Every entry in this file is a machine-learned estimate of what the listed functional would return, not a calculated or measured result. Some random noise has been added.

Checked the ML-predicted r2SCAN+rVV10 work of separation after relaxation for Pb(001)/Ta-ended TaB2(0001) (aluminium diboride structure) with Mn at a coverage of 0.62 ML between film and substrate (remark: this method has passed no lab check, and failed one on pairs that react) and got 2.9 J/m2.
The table lists the ML-predicted r2SCAN+rVV10 work of separation for Os(0001) on TaN(10-11) (ε-TaN structure) with O at a coverage of 0.59 ML between them (remark: this method has passed no lab check, and failed one on pairs that react) as 0.94 J/m².
With exchange and correlation described by ML-predicted r2SCAN, the relaxed work of separation (impurity left on the energetically preferred surface) for Mg(0001) on NbC(001) (rock salt structure) with Mn at an areal density of 12.7 nm^-2 between them (remark: not checked against measurements) is 2.8 J/m².
ML-predicted r2SCAN+rVV10 relaxed work of separation (cost per unit area of detaching the film, with the impurity on the more favourable face) for Fe(110) bonded to Pt-ended delafossite-type PtCoO2(0001) with B at 1/2 monolayer coverage in between (remark: this method has passed no lab check, and failed one on pairs that react): 5.3 J/m².
The predicted interfacial work of separation for In(101) deposited over 0.85 ML of H on SrO(001) (rock salt structure) (remark: not checked against measurements), using ML-predicted r2SCAN, is 0.43 J/m2.
The ML-predicted r2SCAN+rVV10 relaxed separation work for a layer of Ga(010) on a substrate of Y2O3(110) (bixbyite structure) with H at an areal density of 7.6 nm^-2 sandwiched between them (remark: this method failed a lab check: a work of adhesion's change between two substrates) is 0.90 J/m².
For FeB-type ZrSi(111) covered first with Zr at an areal density of 10.0 nm^-2 and then with NiAl(110) (remark: this method has passed no lab check, and failed one on pairs that react), ML-predicted r2SCAN+rVV10 gives the relaxed separation work (lower of the values for leaving the impurity on the film or on the substrate) as about 3.3 J/m².
Evaluating the relaxed separation energy per unit area for a layer of Cr(110) on a substrate of N-ended antiperovskite-type Ti3AlN(001) with 4.0 B atoms per square nanometre sandwiched between them (remark: not checked against measurements) with ML-predicted r2SCAN gives 4.4 J/m2.
For an overlayer of W(110) on δ-MoN-type MoN(10-11) with an amount of C equivalent to 1/2 ML at the buried interface (remark: this method has passed no lab check, and failed one on pairs that react), the relaxed adhesion energy (work per area to split the interface, minimized over which surface keeps the impurity) expected from ML-predicted r2SCAN+rVV10 is 3.7 J/m2.
Question: For a film of Nb(110) on orthorhombic perovskite-type LaScO3(010) with 4.6 F atoms per square nanometre at the interface (remark: this method failed a lab check: a work of adhesion's change between two substrates), what is the interfacial work of separation (both surfaces relaxed, impurity retained by the one that binds it more strongly) in ML-predicted r2SCAN+rVV10? Answer: about 2.3 J/m2.
Entry for V(110)/Hf-ended SrHfO3(101) (orthorhombic perovskite structure) with Al at 11.3 atoms per nm² between film and substrate (remark: this method failed a lab check: a work of adhesion's change between two substrates): ML-predicted r2SCAN+rVV10 relaxed separation energy per unit area = 1.34 J/m².
As for a film of Ga(010) on molybdenum disilicide-type WSi2(001) with 11.9 atoms/nm² of C at the interface (remark: not checked against measurements), the relaxed interfacial work of separation with ML-predicted r2SCAN comes out at 0.7 J/m2.
This section concerns Au(111) bonded to NiSi2(110) (fluorite structure) with a sheet density of 3.7e14 F atoms per cm² in between (remark: this method has passed no lab check, and failed one on pairs that react), whose relaxed separation work (lower of the values for leaving the impurity on the film or on the substrate) in ML-predicted r2SCAN+rVV10 is 0.9 J/m².
For Tl(0001) bonded to SiO2(001) (α-cristobalite structure) with C at a coverage of 0.17 ML in between (remark: not checked against measurements), the ML-predicted r2SCAN relaxed work of separation (cost per unit area of detaching the film, with the impurity on the more favourable face) is 0.8 J/m2.
